Estimates for ideal, clean interfaces

ML-predicted r2SCAN+rVV10 run on Fm-3m LaTe (100) grown on P42/mnm IrO2 (101) finished: interface separation energy = 3 J m-2
ML-predicted r2SCAN+rVV10 run on F-43m ScPtSb (110) grown on Fddd RuAl2 (111) finished: interface separation energy = 2.1 J m-2
ML-predicted r2SCAN+rVV10 run on I4/mmm In (101) grown on Fm-3m Ni (110) finished: interface separation energy = 3.1 J m-2
ML-predicted r2SCAN+rVV10 run on Cmcm HfGe2 (010) grown on Fm-3m HgPo (110) finished: interface separation energy = 1.6 J m-2
ML-predicted r2SCAN+rVV10 run on Fd-3m NdMg2(100) on Cmcm NiB(010) finished: interface separation energy = 2.6 J m-2
ML-predicted r2SCAN+rVV10 run on Imm2 SrSi6N8(010) on Pbcm PbO(100) finished: interface separation energy = 0.4 J m-2
ML-predicted r2SCAN+rVV10 run on P-3m1 SiTe2 (0001) grown on Fm-3m Na2Se (111) (remark: this method failed a lab check: work of separation) finished: interface separation energy = 0.2 J m-2
ML-predicted r2SCAN+rVV10 run on Pm-3m MgPd (110) grown on F-43m BP (100) (remark: this method failed a lab check: work of separation) finished: interface separation energy = 2.6 J m-2